# A fitted model's guesses (not calculations)

When Ga12 Ge4 S1 Se13 (I-42d) is calculated with ML-HSEsol, the static dielectric constant κ is 11.
We ran ML-r2SCAN+rVV10 on Ca1 Ge2 Sr3 (P2<sub>1</sub>/m) and found that its G-modulus is 21 GPa.
We ran ML-r2SCAN+U+rVV10 on Cu1 O6 V2 (1 1 1) (C2/m) and found that its surface energy is 0.8 J/m².
When Fe3 Mn1 Sc1 Zr1 (11-23) (R3m) is calculated with ML-r2SCAN, the NH<sub>3</sub> adsorption energy (r2SCAN) is -1.2 eV.
We ran ML-r2SCAN on Zr2MnPd6 (P42/mnm) and found that its formation energy per atom is -0.7 eV/atom.
When FeW2O6 (R-3m) (at 300 K) is calculated with ML-r2SCAN+U, the lattice contribution to thermal conductivity in the isotopically pure limit is 8 W/mK.
We ran ML-r2SCAN+rVV10 with HSE06 band edges on WSi<sub>2</sub>N<sub>4</sub> monolayer contacted by Ni (111) (remark: this method failed a lab check) and found that its electron injection barrier is 0.8 eV.
We ran ML-r2SCAN+rVV10 on non-crystalline Nb-doped Ta<sub>2</sub>O<sub>5</sub> (13 cation % Nb) (remark: a learned potential made the glass) and found that its ΔE<sub>f</sub> is -3.0 eV/atom.
When a neutral vacant S site in In1 Ru1 S4 (P2<sub>1</sub>/c) (S-rich limit) is calculated with ML-r2SCAN, the formation enthalpy is 1.3 eV.
When MgNiSn3 (I4mm) is calculated with ML-r2SCAN, the formation energy per atom is 0.0 eV/atom.
When PbTiO3/K0.5Ag0.5Nb0.75Sb0.25O3 on NdGaO3(001) is calculated with an ML model of a dielectric-dependent hybrid with spin–orbit coupling (remark: this method failed a lab check), the conduction band offset ΔE<sub>c</sub> (positive if lower in PbTiO<sub>3</sub>) is -0.5 eV.
When Ge1 S4 Sr3 (Pmn2<sub>1</sub>) is calculated with ML-r2SCAN+rVV10, the average electron effective mass is 0.5 mₑ.